Estimated by a model fitted to DFT

crystal & symmetry & system & functional & result \\
\hline
C & Fd-3m & substitutional Co on the C site in the first coordination shell of a single Al atom replacing C & ML-estimated HSE06 & binding energy of the 0 complex 1.95 eV \\
α-SnO & P4/nmm & N on O's site next to Re on Sn's site & ML-predicted HSE06 & binding energy associated with N_O(-1) + Re_Sn(+2) → N_O–Re_Sn(+1) 0.85 eV \\
ZrSiO4 & I41/amd & +1 state of interstitially diffusing Ta, zircon-type & ML-estimated r2SCAN & energy barrier for diffusion (excluding formation) 0.68 eV \\
rutile GeO2 & - & nearest-neighbor pair of a Co_i interstitial and gallium in place of one germanium atom & ML-estimated HSE06 & complex binding energy with E_F at the valence band's top 1.36 eV \\